Estimates for ideal, clean interfaces

- platinum (111) on top of Si-terminated trivanadium silicide (111) (A15 structure): ML-predicted r2SCAN+rVV10 (remark: this method has passed no lab check, and failed one on pairs that react) reversible work per unit area to separate the interface into two free surfaces 5 J/m2
- cubic yttrium monoselenide (100) deposited on orthorhombic calcium chloride (010): ML-predicted r2SCAN+rVV10 (remark: this method failed a lab check: work of separation) work per unit area to separate the interface into two free surfaces 0.6 J/m2
- cubic potassium bromide (110) deposited on monoclinic hafnium triselenide (10-1): ML-predicted r2SCAN+rVV10 work per unit area to separate the interface into two free surfaces 0.3 J/m2
- cubic potassium hexachloropalladate(IV) (111) deposited on trigonal lanthanum oxysulfide (0001): ML-predicted r2SCAN+rVV10 work per unit area to separate the interface into two free surfaces 0.7 J/m2
- R-3m RbSmS2(11-20) on P63mc CdBr2(0001) [4H polytype]: ML-predicted r2SCAN+rVV10 work per unit area to separate the interface into two free surfaces 0.3 J/m2
- cubic TmAu (110) deposited on monoclinic CuAl (10-1): ML-predicted r2SCAN+rVV10 work per unit area to separate the interface into two free surfaces 2.5 J/m2
- tetragonal pentamolybdenum trisilicide (100) deposited on cubic magnesium stannide (110): ML-predicted r2SCAN+rVV10 (remark: this method failed a lab check: work of separation) work per unit area to separate the interface into two free surfaces 2.2 J/m2
- monoclinic niobium triselenide (001) deposited on cubic lanthanum tristannide (100): ML-predicted r2SCAN+rVV10 work per unit area to separate the interface into two free surfaces 1.5 J/m2
- orthorhombic sodium pentasulfide (011) deposited on tetragonal Sr<sub>2</sub>ZnN<sub>2</sub> (001): ML-predicted r2SCAN+rVV10 work per unit area to separate the interface into two free surfaces 0.5 J/m2
- P63/mmc Nb2GaC(0001) on R-3 Mo3Te4(11-20): ML-predicted r2SCAN+rVV10 work per unit area to separate the interface into two free surfaces 2.2 J/m2
- antiperovskite Na<sub>3</sub>OCl (100) deposited on cubic cesium bromide (110): ML-predicted r2SCAN+rVV10 work per unit area to separate the interface into two free surfaces 0.4 J/m2
- γ′-Cu<sub>3</sub>Al (100) deposited on tetragonal yttrium phosphate (110): ML-predicted r2SCAN+rVV10 (remark: this method failed a lab check: work of separation) work per unit area to separate the interface into two free surfaces 0.6 J/m2
- cerium (111) on top of N-terminated ditantalum nitride (0001) (ε-Fe2N structure): ML-predicted r2SCAN+rVV10 (remark: this method has passed no lab check, and failed one on pairs that react) reversible work per unit area to separate the interface into two free surfaces 3.5 J/m2
- Pca21 PtGeSe(010) on F-43m CdS(110): ML-predicted r2SCAN+rVV10 work per unit area to separate the interface into two free surfaces 0.4 J/m2
- Pm-3m TmAu(111) on R-3c Al2O3(0001): ML-predicted r2SCAN+rVV10 (remark: this method failed a lab check: work of separation) work per unit area to separate the interface into two free surfaces 3 J/m2
- tetragonal BaZrN<sub>2</sub> (001) deposited on titanium dioxide (100) (P4<sub>2</sub>/mnm): ML-predicted r2SCAN+rVV10 work per unit area to separate the interface into two free surfaces 0.7 J/m2
- fcc silver (100) deposited on rhombohedral Sb<sub>2</sub>Te<sub>2</sub>Se (0001): ML-predicted r2SCAN+rVV10 (remark: this method failed a lab check: work of separation) work per unit area to separate the interface into two free surfaces 0.8 J/m2
- Pm-3m TbMg(100) on P-31m PbSb2O6(10-12): ML-predicted r2SCAN+rVV10 (remark: this method failed a lab check: work of separation) work per unit area to separate the interface into two free surfaces 4.3 J/m2
- orthorhombic calcium zirconate (001) deposited on cubic silicon (100): ML-predicted r2SCAN+rVV10 work per unit area to separate the interface into two free surfaces 1.6 J/m2
- 1T-PdTe<sub>2</sub> (0001) deposited on hexagonal yttrium diboride (10-11): ML-predicted r2SCAN+rVV10 work per unit area to separate the interface into two free surfaces 1.7 J/m2
- P-6m2 WC(10-10) on Pnma Sb2Se3(100): ML-predicted r2SCAN+rVV10 (remark: this method failed a lab check: work of separation) work per unit area to separate the interface into two free surfaces 0.9 J/m2
- Im-3m Mo(100) on C2/m TiO(20-1): ML-predicted r2SCAN+rVV10 work per unit area to separate the interface into two free surfaces 3 J/m2
- tetragonal copper aluminum diselenide (110) deposited on hexagonal lithium peroxide (11-20): ML-predicted r2SCAN+rVV10 work per unit area to separate the interface into two free surfaces 0.9 J/m2
- CsCl-type NdHg (110) deposited on tetragonal TaMoN (001): ML-predicted r2SCAN+rVV10 work per unit area to separate the interface into two free surfaces 1.7 J/m2